Learned estimates of DFT results (not simulated directly)

Formula  Method  Remark  ΔVt [V]
amorphous SiO₂/HfO₂ stack with an oxide layer whose cations are 75% thorium and 25% cesium  ML-r2SCAN  a learned potential made the glass; this method failed a lab check; the HfO2 is largely crystalline  -0.805